# Properties predicted by machine learning (not simulated directly)

formula & functional & remark & work of separation (WoS) [J m-2] \\
\hline
Pm3̄m ThRh₃(100) on top of Fm3̄m TaN(100), fit 2 & ML-r²SCAN+rVV10 & this method failed a lab check & 4.02 \\
I4/mcm Mo₂B(211) on top of Ia3̄ Mg₃P₂(110) & ML-r²SCAN+rVV10 & this method failed a lab check & 2.22 \\
Im3̄m Na(110) on top of P6₃mc AlN(101̄0) & ML-r²SCAN+rVV10 & this method failed a lab check & 0.95 \\
P6₃/mmc C(0001) on top of P4/nmm LaOF(001) & ML-r²SCAN+rVV10 & this method failed a lab check & 0.29 \\
Fd3̄m ScNi₂(111) on top of P3̄m1 Sm₂O₂S(0001) & ML-r²SCAN+rVV10 & this method failed a lab check & 1.85 \\
P6₃/mmc Nd(0001) on top of Pnma GeSe(100) & ML-r²SCAN+rVV10 & this method failed a lab check & 2.15 \\
Pm-3m HoRh(111) on R-3 SbI3(10-11) & ML-r²SCAN+rVV10 & this method failed a lab check & 1.95 \\
Pnma CaTiO₃(100) on top of Pnma Ru₂Si(010) & ML-r²SCAN+rVV10 & this method failed a lab check & 1.67 \\
P63/mmc Zr(10-10) on Pnma YCuS2(001) & ML-r²SCAN+rVV10 & this method failed a lab check & 2.14 \\
I4₁/amd YSi₂(001) on top of Pm3̄m MgAg(110) & ML-r²SCAN+rVV10 & this method failed a lab check & 1.73 \\
F4̄3m CdTe(110) on top of Fd3̄m ZnAl₂S₄(110) & ML-r²SCAN+rVV10 & this method failed a lab check & 0.36 \\
Fm3̄m Ag(110) on top of Pm3̄m FeNi₃(100) & ML-r²SCAN+rVV10 & this method failed a lab check & 2.91 \\